Estimates, from a fitted model

# ML-estimated band gap [eV]; ML-estimated polycrystalline bulk modulus [GPa]; ML-estimated melting temperature [K]; ML-estimated thermal conductivity κ [W m⁻¹ K⁻¹]; ML-estimated high-frequency permittivity
LiNdO2 5.08 110 1900 2.47 3.97
Rb0.2Cs0.8CuCl3 2.23 16 690 0.57 3.17
Cs1.3Rb0.7GeP2S6 2.61 16 800 0.80 4.39
Ga1.15Sb0.85Se0.15 0.69 59 980 7.1 14.2
Sr2ZnTe3 2.10 35 1400 1.02 6.7
Si4Bi4Fe 0.26 53 800 1.85 20.5
Sn3Re3W2Br3O18 1.93 47 1200 3.12 4.36
Sn0.3Ca0.7S 2.35 55 1600 1.72 6.7